Task: estimate the ML-r²SCAN with HSE06 band edges result for a film of Mo₃Si on GaN(000-1) (remark: this method failed a lab check).
Answer: electron barrier 0.58 eV

Task: estimate the ML-r²SCAN result for the (211) facet of magnesium tin antimonide (MgSnSb₂) (I-42d).
Answer: ionization potential 4.88 eV

Task: estimate the ML-r²SCAN+rVV10 result for a-Zr₀.₈₅Hf₀.₁₅O₀.₈N₀.₈ (remark: a learned potential made the glass).
Answer: formation energy -2.63 eV/atom

Task: estimate the ML-r²SCAN+rVV10 result for SnGe₃Se₄ (Pm).
Answer: hole mass 0.52 m_e

Task: estimate the ML-HSE result for the (010) facet of Tl₂Cd₂Hg₂GeTe₇ (Cmc2₁) (from the bulk band edges).
Answer: ionization potential 4.91 eV

Q: What does ML-r²SCAN give for the (011) facet of Zn-Al compound ZnAl (Pmma)?
A: The work function is 4.19 eV.

Task: estimate the ML-r²SCAN+rVV10 result for Fm-3m NiSi2(110) on I-42d ZnSnSb2(110) (remark: this method failed a lab check).
Answer: work of separation 1.19 J/m²

Q: What does ML-r²SCAN+rVV10 give for Cu₃Si₅Sb₃As (Pm)?
A: The formation energy is 0.05 eV/atom.

Task: estimate the ML-r²SCAN result for a film of Pt₂Ge on ZnSe(001).
Answer: interface energy 0.95 J/m²

Task: estimate the ML-r²SCAN result for the Co-Ni-Cu compound Co₂NiCu (R3m).
Answer: formation energy 0.05 eV/atom

Q: What does ML-r²SCAN give for the Pd-Cu-Al compound Pd₂CuAl₄ (P4/mmm)?
A: The estimated band gap is 0.00 eV.

Q: What does ML-r²SCAN give for amorphous SiO2/HfO2 with an oxide layer of 75% Sc and 25% Ge (remark: a learned potential made the glass; this method failed a lab check; the HfO2 is largely crystalline)?
A: The threshold shift is -0.119 V.

Task: estimate the ML-r²SCAN+rVV10 with HSE06 band edges result for R-3m Bi2GeTe4(0001) on F-43m ScAuSn(110).
Answer: valence offset (film less substrate) -0.87 eV

Task: estimate the ML-r²SCAN result for the (0001) facet of barium indium tantalum oxide (BaIn₃Ta₄O₁₂) (R-3m).
Answer: surface energy 0.66 J/m2

Q: What does ML-r²SCAN+rVV10 give for single-layer Sb₂Te₃ contacted by Bi(0001)?
A: The unrelaxed work of separation is 0.34 J/m².

Task: estimate the ML-HSE result for Na4Cr2HgF12 (R-3).
Answer: estimated band gap 4.44 eV

Q: What does ML-r²SCAN give for the (120) surface of Y2RhCuGe2 (Pmmn)?
A: The surface energy is 1.33 J/m2.

Task: estimate the ML-r²SCAN with HSE06 band edges result for a magnesium atom occupying a gallium lattice site in strontium scandium gallium sulfide (Sr₂ScGaS₅) (Cmc2₁) (at the defect's most favorable μ limit) (remark: further charges may be stable).
Answer: formation energy with Fermi level in mid gap 0.21 eV

Task: estimate the ML-r²SCAN+rVV10 with HSE06 band edges result for CuPd(110) on top of ZnAl₂O₄(001) (spinel type).
Answer: electron barrier 2.87 eV

Task: estimate the ML-r²SCAN result for Sr₂ZnTeO₆ (P2₁/c).
Answer: electron effective mass 0.38 m_e

Task: estimate the ML-r²SCAN+rVV10 result for a-(P₂O₅)₀.₅₈₇(SiO₂)₀.₂₈₆(GeO₂)₀.₁₂₇ (remark: a learned potential made the glass).
Answer: formation energy -2.32 eV/atom

Task: estimate the ML-r²SCAN result for HfAu/Al₂O₃, with 2 O/nm² at the interface (remark: a learned potential made the glass; this method failed a lab check).
Answer: effective work function 3.89 eV

Task: estimate the ML-HSEsol result for Ga₂SbP (Pna2₁).
Answer: static dielectric constant 13.0

Q: What does ML-r²SCAN give for gallium rhodium oxide (Ga₃RhO₆) (R-3)?
A: The mean lattice thermal conductivity with one isotope of each element at 300 K by the Boltzmann equation in r2SCAN is 11.3 W/(m K).